film of MoB on N-terminated diamond(110); ML-r2SCAN with HSE06 band edges (remark: this method failed a lab check); EF − Ev at the interface 2.74 eV
film of TiPt8 on ZnO(000-1); ML-r2SCAN with HSE06 band edges (remark: this method failed a lab check); EF − Ev at the interface 2.32 eV
Pt3In on SiGe(001); ML-r2SCAN with HSE06 band edges (remark: this method failed a lab check); EF − Ev at the interface 0.21 eV
film of HfPt3 on ZnO(10-10); ML-r2SCAN with HSE06 band edges (remark: this method failed a lab check); EF − Ev at the interface 2.57 eV
PdTe2 on β-Ga2O3(100); ML-r2SCAN with HSE06 band edges (remark: this method failed a lab check); EF − Ev at the interface 3.24 eV
Sn on 3C-SiC(001); ML-r2SCAN with HSE06 band edges (remark: this method failed a lab check); EF − Ev at the interface 1.81 eV
film of Ni3Si on diamond(110); ML-r2SCAN with HSE06 band edges (remark: this method failed a lab check); EF − Ev at the interface 0.92 eV
film of PdCu on c-BN(001); ML-r2SCAN with HSE06 band edges (remark: this method failed a lab check); EF − Ev at the interface 2.29 eV